These calculated values have been blurred a little, so none is exact

Crystal & System & Method & Eb (Ca_Hf⁻² + V_O⁺¹ -> (Ca_Hf-V_O)⁻¹, positive if bound) [eV] \\
\hline
monoclinic HfO2 & complex formed by calcium replacing hafnium and a vacancy on the oxygen sublattice (Ca_Hf–V_O) & approximate HSE06 & 1.02 \\